# Neural-network predictions for real and hypothetical materials (not simulated directly)

When Pn-3m Cu2O(111) on P-3m1 Ba5Nb4O15(0001) is calculated with ML-r2SCAN+rVV10 (remark: this method failed a lab check), the work of separation per unit area is 1.00 J m-2.